Surrogate-model predictions

[surrogate r2SCAN+rVV10] tetragonal Ti₂N (210) grown on cubic HfO₂ (111) (remark: this method failed a lab check: work of separation): work of separation = 2.12 J/m²
[surrogate r2SCAN+rVV10] fcc Al (111) grown on cubic TiNiSn (100) (remark: this method failed a lab check: work of separation): work of separation = 2.56 J/m²
[surrogate r2SCAN+rVV10] monoclinic Hf₂Te (001) grown on trigonal MgCl₂ (0001) (remark: this method failed a lab check: work of separation): work of separation = 0.25 J/m²
[surrogate r2SCAN+rVV10] trigonal MgO₂H₂ (0001) grown on trigonal Li₂CeP₂ (0001): work of separation = 0.48 J/m²
[surrogate r2SCAN+rVV10] η′-Cu₆Sn₅ (001) grown on cubic LuRh₂ (100): work of separation = 3.39 J/m²
[surrogate r2SCAN+rVV10] cubic LaNi₂ (111) grown on hexagonal SrAg₅ (0001): work of separation = 2.06 J/m²
[surrogate r2SCAN+rVV10] hexagonal Hf (101̄1) grown on monoclinic ZrTe₃ (001): work of separation = 2.3 J/m²
[surrogate r2SCAN+rVV10] Fe(110) on Pd2Si(0001) (Fe2P structure) (remark: this method has passed no lab check, and failed one on pairs that react): work of separation = 3.45 J/m²
[surrogate r2SCAN+rVV10] cubic PbTe (100) grown on GaSe (0001) (P6₃/mmc): work of separation = 0.28 J/m²
[surrogate r2SCAN+rVV10] P-3m1 ZrSe2(0001) on C2/c LuNbO4(110): work of separation = 0.46 J/m²
[surrogate r2SCAN+rVV10] Fm-3m Rh(100) on Fm-3m NiO(100) (remark: this method failed a lab check: work of separation): work of separation = 1.7 J/m²
[surrogate r2SCAN+rVV10] trigonal BaZnO₂ (011̄2) grown on tetragonal MgSiAs₂ (101): work of separation = 1.5 J/m²
[surrogate r2SCAN+rVV10] Ti (0001) bonded to TiO₂ (001) (anatase structure) (remark: this method failed a lab check: a work of adhesion's change between two substrates): work of separation = 3.25 J/m²
[surrogate r2SCAN+rVV10] Na (110) bonded to ZnGa₂O₄ (001) (spinel structure) (remark: this method failed a lab check: a work of adhesion's change between two substrates): work of separation = 1.26 J/m²
[surrogate r2SCAN+rVV10] monoclinic Pd₇Se₂ (001) grown on orthorhombic LaGaO₃ (100) (remark: this method failed a lab check: work of separation): work of separation = 1 J/m²
[surrogate r2SCAN+rVV10] Im-3m W(111) on P41212 TeO2(110) (remark: this method failed a lab check: work of separation): work of separation = 3.02 J/m²